Q: What does ML-DFT (r2SCAN) give for K in an hcp Co matrix (T = 550 K)?
A: The segregation free energy at grain boundaries (ΔF_seg) is -1.8 eV.

Q: What does ML-r²SCAN+rVV10 with HSE06 band edges give for In(101) on Al2O3(01−12) (corundum structure)?
A: The n-SBH is 3.7 eV.

Task: estimate the ML-hybrid DFT (HSE06) result for Ca2GeS4 (110) (Ama2, #40) (from the bulk band edges).
Answer: ionisation energy 7.1 eV

Q: What does ML-r²SCAN+rVV10 give for P-1 HfZrO4(110) [baddeleyite (110)]/F-43m TiPtGe(100) (remark: this method failed a lab check)?
A: The work of separation is 1.7 J m-2.

Q: What does ML-r²SCAN+rVV10 with HSE06 band edges give for P63/mmc Ti2AlN(0001) on top of Pm-3m KMgF3(100) (remark: this method failed a lab check)?
A: The n-SBH is 3.0 eV.

Task: estimate the ML-hybrid DFT (HSE06) result for the (-211) surface of Y2Si4N7 (P1) (from the bulk band edges).
Answer: ionisation energy 4.4 eV

Task: estimate the ML-r²SCAN+rVV10 result for a-Sn0.49Nb0.36P0.15O2.25 (remark: a learned potential made the glass).
Answer: Young modulus 85 GPa

Task: estimate the ML-r²SCAN+rVV10 result for RuN3F2 (C2/m, #12).
Answer: shear modulus μ 11 GPa

Q: What does ML-r²SCAN+rVV10 give for R-3m Ba3Nb2O8(0001)/Pmmn Cu3Al(001) (remark: this method failed a lab check)?
A: The work of separation is 0.8 J m-2.

Q: What does ML-DFT (r2SCAN) give for Zr as a dilute alloying solute in Ni?
A: The enthalpy of solution from the pure element is -0.6 eV.

Task: estimate the ML-DFT (r2SCAN) result for Ta3NbAg5I3O11 (P63/m).
Answer: CBM effective mass 1.0 m₀

Q: What does ML-DFT (r2SCAN) give for the (105) surface of Fe4RuIr3 (I4/mmm)?
A: The E_vac − EF is 4.7 eV.

Q: What does ML-DFT (r2SCAN) give for Ba2RhPdSi (P4/nmm, #129)?
A: The bare plasma frequency ωpl is 2.2 eV.

Q: What does ML-r²SCAN+rVV10 give for CsRb3Ga4Te6Se2O32 (Cm)?
A: The effective mass of a hole (m*h) is 7 m₀.

Task: estimate the ML-r²SCAN+rVV10 result for RaY2ZnS5 (I4/mcm, #140).
Answer: effective mass of a hole (m*h) 0.8 m₀

Task: estimate the ML-r²SCAN+rVV10 result for Ga0.91U0.06In0.03 amorphous alloy (remark: a learned potential made the glass).
Answer: density (d) 6.4 g/cm3